Machine-learning estimates, not calculations

Within surrogate r2SCAN+rVV10, Sb<sub>2</sub>TeSe<sub>2</sub>(0001) covered by ScTe(10-13) (remark: this method failed a lab check: work of separation) is found to have an ideal work of separation (W<sub>sep</sub>) of 1.36 J/m2.